## ScMoSbO6 in Pbca
ML-r2SCAN+rVV10 results
effective mass of electrons: 3.0 m_0

## RuOs2Si2Ge3 in P-4n2, temperature: 300
ML-DFT (r2SCAN) results
r2SCAN-BTE orientationally averaged lattice thermal conductivity at 300 K in the isotopically pure limit: 1.85 W/(m K)